Machine-learning estimates, not calculations

| Crystal | Theory | Remark | Work of separation [J/m²] |
|---|---|---|---|
| Pm-3m TmAu(111) on P63/mmc LaSeF(0001) | estimated r2SCAN+rVV10 | this method failed a lab check: work of separation | 1.73 |